Formula & Space group & Method & Estimated band gap with spin-orbit coupling [eV] \\
\hline
C$_{8}$H$_{20}$Br$_{2}$O$_{9}$ & C2/c & ML-HSE06 hybrid DFT & 5.76 \\
Fr4 Rh1 S4 & C2/m & ML-r2SCAN+rVV10 & 0.49 \\
KScF$_{4}$ (potassium tetrafluoroscandate) & Immm & ML-HSE06 hybrid DFT & 8.57 \\
Bi6 Co1 Ga1 Te12 & P2$_{1}$/m & ML-r2SCAN+rVV10 & 0.03 \\
B3 Bi1 Ca4 O10 & Cm & ML-HSE06 hybrid DFT & 4.21 \\
Ag6Br5F & C2/m & ML-HSE06 hybrid DFT & 1.76 \\
C15H12ScIN2O & P-1 & ML-r2SCAN+rVV10 & 2.02 \\
K2Ag2HfSe4 & C222 & ML-HSE06 hybrid DFT & 2.47 \\
La4Bi2AsCu & P2/m & ML-r2SCAN+rVV10 & 0.00 \\
Au2 Eu3 Mo10 W14 & R$\bar{3}$ & ML-r2SCAN meta-GGA & 0.00 \\
Al3 N4 Rb3 & I$\bar{4}$2m & ML-HSE06 hybrid DFT & 2.82 \\
Ba1 Se7 Tl4 & Pc & ML-HSE06 hybrid DFT & 0.99 \\
Gd1 S3 Yb1 & Cmcm & ML-r2SCAN meta-GGA & 0.03 \\
Ba2 S6 Sc1 U1 & P2$_{1}$/c & ML-r2SCAN meta-GGA & 1.13 \\
Al2 Cu3 Ni1 Pd2 Sn2 & P4/nmm & ML-r2SCAN meta-GGA & 0.00 \\
V8Te9Se4S3 & Pm & ML-r2SCAN+rVV10 & 0.00 \\
Bi5 Ga2 In1 & Pbam & ML-HSE06 hybrid DFT & 0.00 \\
Al2 S3 Se1 Zn1 & P1 & ML-HSE06 hybrid DFT & 3.89 \\
P1 Te5 & Cmcm & ML-r2SCAN+rVV10 & 0.00 \\
F14 Mn1 Na4 Th2 & P2$_{1}$ & ML-r2SCAN+U & 4.71 \\
Ag6 Sc1 Si2 & P4/mmm & ML-r2SCAN meta-GGA & 0.00 \\
Ca1 Tl2 & P6/mmm & ML-r2SCAN meta-GGA & 0.00 \\
Br4 H14 N2 O6 Te18 & P6$_{3}$/m & ML-HSE06 hybrid DFT & 1.42 \\
Cu4 Mn1 Y3 Zn3 & C2/m & ML-r2SCAN meta-GGA & 0.00 \\